Approximate values from a learned model for possibly hypothetical materials:

## BiInS₂ (space group No. 49)
ML-r²SCAN + spin-orbit coupling results
magnitude of the valence-band spin splitting: 0.00 meV

## Lu₂Si₂O₇ (space group No. 227)
ML-r²SCAN + spin-orbit coupling results
magnitude of the valence-band spin splitting: 0.00 meV

## ZnSn2Se4 (space group C2)
ML-r²SCAN + spin-orbit coupling results
magnitude of the valence-band spin splitting: 35.13 meV

## Th₃Mg₁₃Sb₉As₄ (space group No. 3)
ML-r²SCAN + spin-orbit coupling results
magnitude of the valence-band spin splitting: 2.45 meV

## C₂H₅NaO₆P₂Zn (space group No. 14)
ML-r²SCAN + spin-orbit coupling results
magnitude of the valence-band spin splitting: 0.00 meV

## YLa₃C₂S₂ (space group No. 156)
ML-r²SCAN + spin-orbit coupling results
magnitude of the valence-band spin splitting: 0.13 meV

## KAlTe₃ (space group No. 14)
ML-r²SCAN + spin-orbit coupling results
magnitude of the valence-band spin splitting: 0.00 meV

## RbLiCeCl₆ (space group No. 163)
ML-r²SCAN + spin-orbit coupling results
magnitude of the valence-band spin splitting: 0.00 meV

## MgAuGaS4 (space group Imma)
ML-r²SCAN + spin-orbit coupling results
magnitude of the valence-band spin splitting: 0.00 meV

## C3H11IN2 (space group Amm2)
ML-r²SCAN + spin-orbit coupling results
magnitude of the valence-band spin splitting: 10.00 meV

## C28H24Ca2N6O12 (space group P-1)
ML-r²SCAN + spin-orbit coupling results
magnitude of the valence-band spin splitting: 0.00 meV

## C₆H₁₆FeHf₂O₆Te₂ (space group No. 2)
ML-r²SCAN + spin-orbit coupling results
magnitude of the valence-band spin splitting: 0.00 meV

## K₂Sr₂Ca₂TeAs₂S (space group No. 2)
ML-r²SCAN + spin-orbit coupling results
magnitude of the valence-band spin splitting: 0.00 meV

## Pb₂ZnGe₂O₇ (space group No. 113)
ML-r²SCAN + spin-orbit coupling results
magnitude of the valence-band spin splitting: 0.17 meV

## Tl2TeSe3 (space group P-1)
ML-r²SCAN + spin-orbit coupling results
magnitude of the valence-band spin splitting: 0.00 meV

## C6H14N8MgO2 (space group P21/c)
ML-r²SCAN + spin-orbit coupling results
magnitude of the valence-band spin splitting: 0.00 meV

## CuSn₇O₁₅ (space group No. 1)
ML-r²SCAN + spin-orbit coupling results
magnitude of the valence-band spin splitting: 0.23 meV

## Be₂P₁₄H₆RuO₂ (space group No. 14)
ML-r²SCAN + spin-orbit coupling results
magnitude of the valence-band spin splitting: 0.00 meV

## CaV₃H₁₄C₁₆N₃O₇ (space group No. 2)
ML-r²SCAN + spin-orbit coupling results
magnitude of the valence-band spin splitting: 0.00 meV

## In₄Ga₂₆Sb₃As₂₇ (space group No. 82)
ML-r²SCAN + spin-orbit coupling results
magnitude of the valence-band spin splitting: 0.06 meV

## NaZn₂(SO₃)₂(OH) (space group No. 62)
ML-r²SCAN + spin-orbit coupling results
magnitude of the valence-band spin splitting: 0.00 meV

## Cs₄EuMg₃F₁₂ (space group No. 166)
ML-r²SCAN + spin-orbit coupling results
magnitude of the valence-band spin splitting: 0.01 meV

## C₁₀H₁₂Rh₂O₈As₂ (space group No. 2)
ML-r²SCAN + spin-orbit coupling results
magnitude of the valence-band spin splitting: 0.00 meV

## K₂Cr₂O₇ (space group No. 12)
ML-r²SCAN + spin-orbit coupling results
magnitude of the valence-band spin splitting: 0.00 meV